Compound  Symmetry  System  Method  E_surf [J/m^2]
Mg4PdAl  I422  (312) surface  ML-r2SCAN  0.95
CuHgBrF3(11-20)  P63mc, hexagonal  -  ML-r2SCAN+rVV10  0.34
MnCu(100)  Pm-3m, cubic  -  ML-r2SCAN  1.83
LiYAlVN4(110)  I-4, tetragonal  -  ML-r2SCAN  1.75